Estimated by a model fitted to DFT

estimated r2SCAN+rVV10 gives rhombohedral Zr3O(0001) deposited on cubic Pd3Sn(111) a work of separation (WoS) of 4 J/m².
estimated r2SCAN+rVV10 predicts that Ba(110) bonded to TiAl-terminated antiperovskite-type Ti3AlC(001) (remark: this method has passed no lab check, and failed one on pairs that react) has an interfacial cleavage energy of 1.4 J/m².
estimated r2SCAN+rVV10 predicts that P42/mnm CoGa3(100) on Fd-3m Si(100) (remark: this method failed a lab check: work of separation) has a work of separation (WoS) of 2.4 J/m².
estimated r2SCAN+rVV10 predicts that orthorhombic PtSi(101) deposited on tetragonal MnAl(001) has a work of separation (WoS) of 3.4 J/m².